A fitted model's guesses for possibly hypothetical materials.

Cd0.125Zn0.875O/AlN on AlN(0001)
functional: ML-HSE06 with spin–orbit coupling
remark: this method failed a lab check
conduction band step from Cd0.125Zn0.875O to AlN: 1.7 eV

In0.75Al0.25As/In0.3125Al0.6875As grown on AlAs0.25Sb0.75(001)
functional: ML-HSE06 with spin–orbit coupling
remark: this method failed a lab check
conduction band step from In0.75Al0.25As to In0.3125Al0.6875As: 0.6 eV